Surrogate-model predictions

Formula, Space group, System, Functional, Migration barrier [eV]
hafnium(IV) silicate (HfSiO4), "I4_1/amd, tetragonal", "Sb interstitial migration, zircon-type, charge state +1", ML-estimated HSE06 hybrid DFT, 0.54
scandium sesquioxide (Sc2O3), "Ia-3, cubic", "Br interstitial migration, bixbyite, charge state +3", ML-predicted HSE06 hybrid DFT, 1.86